# Values estimated by a neural network for materials that may not exist (not first-principles results)

At the ML-DFT-HSE06 level, the (001) surface of TlIn3S5 (space group C2/m) (from the bulk band edges) shows a CBM depth below vacuum of 3.64 eV.
According to ML-r2SCAN+rVV10 shifted to the HSE06 gap, Cd2HfSiAs4 (space group #82) has an index of refraction at 589 nm of 4.15.